Surrogate-model predictions

{"compound": "4H-SiC", "space_group": "P63mc", "system": "Nb_C-Cl_i complex", "method": "ML-HSE06", "remark": "shallow levels aren't counted", "thermodynamic +2/+1 level above the valence band [eV]": 1.87}